Approximate values from a learned model for materials that may not exist (not simulated directly).

ML-r²SCAN run on Na3N (P6/mmm) finished: shear modulus = 12.2 GPa
ML-r²SCAN run on Y11HfGeC (P3m1) finished: shear modulus = 29.0 GPa